Learned estimates of DFT results for materials that may not exist:

According to ML-r2SCAN, Li₈ZrPdPb₂O₁₂ in C2 has an effective mass of holes of 3.5 m0.

According to ML-r2SCAN+rVV10, B₁₀H₁₄Cl₂N₈O₃ in P1̄ has an effective mass of holes of 10.9 m0.

According to ML-HSE06 with spin-orbit coupling where it matters, averaged at 300 K, over all directions, NaInP in C2/m (carriers: holes) has a HSE06 mean hole effective mass mh* of 0.55 m0.

According to ML-r2SCAN+U, HU(AsO₄)₂ in P1̄ has an effective mass of holes of 10.9 m0.

At the ML-r2SCAN level, Lu21Sc7ZnB2O46 in C2/m shows an effective mass of holes of 6.1 m0.

According to ML-r2SCAN, FrIF₄ in I4/mcm has an effective mass of holes of 25.9 m0.

At the ML-r2SCAN+U level, LiLa₃TiCoO₉ in P2₁/m shows an effective mass of holes of 5.0 m0.

According to ML-r2SCAN+rVV10, CsRb₂SnTe₃Au₃ in P1̄ has an effective mass of holes of 1.02 m0.

According to ML-r2SCAN, SrCa₂CrN₄ in P2/c has an effective mass of holes of 2.53 m0.

According to ML-r2SCAN+rVV10, AgLiC₄O₄F₂ in Pbcm has an effective mass of holes of 4.8 m0.

At the ML-r2SCAN level, TlIn(CO₃)₂ in C2/c shows an effective mass of holes of 4.8 m0.

At the ML-r2SCAN+U level, Zr₁₁CrO₂₄ in Pmm2 shows an effective mass of holes of 9.2 m0.

According to ML-r2SCAN, Al(SeO₃)F in P2₁/m has an effective mass of holes of 2.37 m0.

According to ML-r2SCAN+rVV10, Cr₂Cd₁₇SeSBr₃₄ in Cmmm has an effective mass of holes of 9.0 m0.

At the ML-r2SCAN+U level, In₆F₁₃ in P1̄ shows an effective mass of holes of 3.4 m0.

At the ML-r2SCAN+rVV10 level, C₁₃O₁₂LiF₂N₃ in P1̄ shows an effective mass of holes of 10.1 m0.